crystal & functional & density ρ [g/cm³] \\
\hline
a-Al0.75La0.21Sr0.04O1.48 & an ML model of a learned potential & 3.88 \\
amorphous Si57Sr38Al5 oxide & an ML model of a learned potential & 3.25 \\
a-La0.43Si0.34Sc0.23OxNy (N/(N+O) = 0.21) & an ML model of a learned potential & 4.77 \\
a-Ga27Si21Te52 & an ML model of a learned potential & 4.58 \\
amorphous Ge15Se10S75 & an ML model of a learned potential & 2.39 \\
a-As27Si73 & an ML model of a learned potential & 3.83 \\
a-Si0.59Y0.41OxNy (N/(N+O) = 0.4) & an ML model of a learned potential & 3.90 \\
a-As34S46Sb20 & an ML model of a learned potential & 3.81 \\
a-As18S82 & an ML model of a learned potential & 2.40 \\
a-Si0.76Mg0.24OxNy (N/(N+O) = 0.38) & an ML model of a learned potential & 2.70 \\
a-Si0.52Y0.39Ta0.09OxNy (N/(N+O) = 0.23) & an ML model of a learned potential & 4.30 \\
a-As19Se63Ta18 & an ML model of a learned potential & 4.91 \\
amorphous La69Si31 oxide & an ML model of a learned potential & 5.30 \\
a-As40Ga11Te49 & an ML model of a learned potential & 5.23 \\
amorphous Mg53Al34Si13 oxide & an ML model of a learned potential & 2.83 \\
amorphous Ge36Ga23Se41 & an ML model of a learned potential & 4.74 \\
amorphous Ga53Si47 oxynitride with 34% N & an ML model of a learned potential & 3.50 \\
a-Si0.79Sc0.17Y0.04O1.895 & an ML model of a learned potential & 2.47 \\
a-Al0.45Si0.45Mg0.1O1.675 & an ML model of a learned potential & 2.54 \\
a-As22Ga29S18Si15Te16 & an ML model of a learned potential & 4.22 \\
a-La0.71Al0.21Sc0.08O1.5 & an ML model of a learned potential & 5.41 \\
amorphous As51Sr49 oxynitride with 17% N & an ML model of a learned potential & 4.28 \\
amorphous Al49Y29La15Si7 oxide & an ML model of a learned potential & 4.21 \\
a-Mg0.56Sr0.23Si0.21O1.21 & an ML model of a learned potential & 3.34 \\
a-Al0.54Si0.3Ta0.16OxNy (N/(N+O) = 0.07) & an ML model of a learned potential & 3.64 \\
amorphous Sb35Te38Ge27 & an ML model of a learned potential & 5.79 \\
a-Ga48Sb13Se39 & an ML model of a learned potential & 4.88 \\
a-As17Ge24Se25Te34 & an ML model of a learned potential & 4.79 \\
a-Al0.49Y0.26Si0.25O1.625 & an ML model of a learned potential & 3.41 \\
a-Ge29Se10Te61 & an ML model of a learned potential & 5.15 \\
a-As35Ga12Ge26Te27 & an ML model of a learned potential & 5.08 \\
a-As42Sb12Si8Te38 & an ML model of a learned potential & 5.16 \\